# A fitted model's guesses for known or invented materials

TaGaC in Ama2 by ML-r²SCAN => phonon free energy at 50 K 58.2 meV atom⁻¹
CoCr(VO4)2 in P1 by ML-r2SCAN+U => ρ 4.04 g/cc
ordered Mg0.5Zn1.5Pd in Cmmm by ML-r²SCAN => dip reflectivity R_dip 37.0 %
BaPt2Sn in Cmc2_1 by ML-r2SCAN+rVV10 => formation energy E_f calculated with spin–orbit coupling (SOC) -0.77 eV/atom